Estimated by a model fitted to DFT

Compound & Symmetry & System & Functional & Remark & Result \\
\hline
β-Ga2O3 & C2/m & Ca on Ga's site next to Mg on Ga's site & ML-estimated HSE06 & shallow levels aren't counted & transition level above valence band (0/-1) 1.1 eV \\
monoclinic hafnium(IV) oxide & P21/c, #14 & scandium–nitrogen complex (ScHf–NO) & ML-estimated HSE06 & shallow levels aren't counted & transition level above valence band (+3/+2) 1.5 eV \\
bixbyite diindium trioxide & Ia-3, #206 & oxygen–calcium complex (O_i–Ca_In) & surrogate HSE06 & - & binding energy (positive if they attract) (Ca_In(-1) + O_i(+1) → Ca_In–O_i(0)) 1.09 eV \\
gallium(III) antimonide (GaSb) & - & silicon–phosphorus complex (SiSb–PGa) & ML-predicted HSE06 & - & binding energy (positive if they attract) (Fermi level at the valence band's top) 0.62 eV \\
4H-SiC & P63mc & Bi on C's site next to interstitial Fe & ML-HSE06 & - & binding energy (positive if they attract) (Fermi level at the valence band's top) -0.84 eV \\
hafnium(IV) silicate (HfSiO4) & I41/amd, #141 & carbon–vacancy complex (C_i–Va_O) & surrogate HSE06 & - & binding energy (positive if they attract) (v_O(+2) + C_i(0) → v_O–C_i(+2)) 2.78 eV \\
monoclinic zirconium(IV) oxide & P21/c, #14 & fluorine–tungsten complex (F_i–W_Zr) & ML-HSE06 & shallow levels aren't counted & transition level above valence band (-1/-2) 4.93 eV \\
gallium mononitride (GaN) & - & silicon–carbon complex (SiN–CGa) & estimated HSE06 & - & binding energy (positive if they attract) (C_Ga(+1) + Si_N(-1) → C_Ga–Si_N(0)) 2.47 eV \\
alpha-quartz silicon(IV) oxide & - & iron–phosphorus complex (Fe_i–P_Si) & ML-HSE06 & - & binding energy (positive if they attract) (P_Si(0) + Fe_i(0) → P_Si–Fe_i(0)) 1.28 eV \\
zinc-blende Si0.5Ge0.5 & - & vacancy–nitrogen complex (VSi–NGe), an ordered alloy & ML-HSE06 & shallow levels aren't counted & transition level above valence band (-1/-2) 0.86 eV \\
elemental silicon (Si) & - & beryllium–antimony complex (Be_i–Sb_Si) & estimated HSE06 & - & binding energy (positive if they attract) (between neutral defects) 0.37 eV \\
ordered Hf0.5Zr0.5O2 & Pc, #7 & lanthanum–gallium complex (LaHf–GaHf), an ordered alloy & surrogate HSE06 & - & binding energy (positive if they attract) (Ga_Hf(0) + La_Hf(+1) → Ga_Hf–La_Hf(+1)) 1.16 eV \\
rhombohedral lanthanum aluminium oxide & R-3c, #167 & magnesium–lithium complex (MgLa–LiAl) & surrogate HSE06 & shallow levels aren't counted & transition level above valence band (-1/-2) 1.22 eV \\
corundum (aluminum(III) oxide) & - & lanthanum–beryllium complex (LaAl–BeAl) & estimated HSE06 & - & binding energy (positive if they attract) (Be_Al(0) + La_Al(0) → Be_Al–La_Al(0)) 0.95 eV \\
zinc telluride (ZnTe) & - & manganese interstitial migration, q=+1 & ML-HSE06 & - & migration barrier 0.45 eV \\
germanium (Ge) & - & manganese–silicon complex (Mn_i–Si_Ge) & surrogate HSE06 & - & binding energy (positive if they attract) (Si_Ge(0) + Mn_i(+1) → Si_Ge–Mn_i(+1)) 0.13 eV \\
2H-MoS2 & P63/mmc & W on Mo's site next to W on Mo's site & ML-predicted HSE06 & - & binding energy (positive if they attract) (between neutral defects) -0.17 eV \\
α-tin(II) oxide & - & vacancy–iodine complex (VO–IO) & ML-estimated HSE06 & - & binding energy (positive if they attract) (I_O(+1) + v_O(0) → I_O–v_O(+1)) 0.64 eV \\
gallium monoarsenide (GaAs) & - & chromium–scandium complex (Cr_i–Sc_Ga) & surrogate HSE06 & - & binding energy (positive if they attract) (Sc_Ga(0) + Cr_i(+2) → Sc_Ga–Cr_i(+2)) 0.24 eV \\
aluminium nitride (AlN) & - & manganese–lithium complex (MnAl–LiAl) & ML-estimated HSE06 & - & binding energy (positive if they attract) (between neutral defects) 1.6 eV \\
bixbyite scandium sesquioxide & - & silver interstitial migration, q=+2 & ML-predicted r2SCAN & - & migration barrier 1.68 eV \\
carbon (C) & Fd-3m, #227 & hydrogen–beryllium complex (H_i–Be_i) & ML-predicted HSE06 & - & binding energy (positive if they attract) (Fermi level at mid-gap) 1.6 eV \\
anatase TiO2 & I41/amd & Nb on Ti's site next to interstitial Cu & estimated HSE06 & - & binding energy (positive if they attract) (Nb_Ti(+1) + Cu_i(+1) → Nb_Ti–Cu_i(+2)) -0.06 eV \\
indium gallium zinc oxide (InGaZnO4) & P2/m, #10 & lithium–chromium complex (Li_i–Cr_i), an ordered alloy & ML-HSE06 & shallow levels aren't counted & transition level below conduction band (+3/+2) 1.34 eV \\
SnO2 & P42/mnm & K migration by the interstitial mechanism, rutile, charge +1 & ML-estimated r2SCAN & - & migration barrier 0.5 eV \\
h-BN & P63/mmc & vacancy of N next to interstitial Na & surrogate HSE06 & - & binding energy (positive if they attract) (v_N(-1) + Na_i(-1) → v_N–Na_i(-2)) 2.56 eV \\
fluorite-type cobalt disilicide & - & vacancy-assisted diffusion of substitutional indium on silicon sites & ML-estimated r2SCAN & - & migration barrier 2.15 eV \\
cubic BAs & F-43m & C on As's site next to Y on B's site & ML-HSE06 & - & binding energy (positive if they attract) (between neutral defects) 1.09 eV \\
rhombohedral yttrium oxide fluoride & - & titanium interstitial migration, q=+4 & ML-predicted r2SCAN & - & migration barrier 2.19 eV \\
CuAu-I ordered InGaAs2 & P-4m2 & La on Ga's site next to interstitial H, an ordered alloy & surrogate HSE06 & - & binding energy (positive if they attract) (between neutral defects) 0.27 eV \\
magnesium monoxide (MgO) & - & defect pair of the vanadium interstitial and a substitutional indium impurity at the magnesium site & surrogate HSE06 & shallow levels aren't counted & transition level above valence band (0/-1) 6.25 eV \\